Calculated results with some random noise added

When the complex formed by zirconium at the hafnium position and aluminum at the hafnium position in polar orthorhombic HfO2 in Pca21 is calculated with approximate HSE (remark: the host may rearrange around Al_Hf(+1)), the binding energy (positive if they attract) (Al_Hf(+1) + Zr_Hf(0) → Al_Hf–Zr_Hf(+1)) is 0.14 eV.